* Sm2C2Sn (P63/mmc): ML-r2SCAN shear modulus of elasticity 49 GPa
* Nb3Ni6Si2 (Im-3m): ML-r2SCAN shear modulus of elasticity 117 GPa
* RbBa3Mg12Nb16O48 (Pm): ML-r2SCAN shear modulus of elasticity 86 GPa
* Al7Sc8ThTe24 (Pm): ML-r2SCAN shear modulus of elasticity 14.1 GPa
* Ca4AgGa (C2): ML-r2SCAN shear modulus of elasticity 12.2 GPa
* Ba4SrSi2N6 (Cc): ML-r2SCAN shear modulus of elasticity 26.6 GPa
* Ag2CdTiO4 (I-4): ML-r2SCAN shear modulus of elasticity 10.5 GPa
* NiPd4Pt (C2/m): ML-r2SCAN shear modulus of elasticity 64 GPa
* Ba2Ag3ZnCu4 (P-4m2): ML-r2SCAN shear modulus of elasticity 14.3 GPa
* BaRu3Se6 (P-62m): ML-r2SCAN shear modulus of elasticity 29.3 GPa
* La3MoO6 (P63/mcm): ML-r2SCAN shear modulus of elasticity 41.0 GPa
* In4GaSn5 (Cmmm): ML-r2SCAN shear modulus of elasticity 7.2 GPa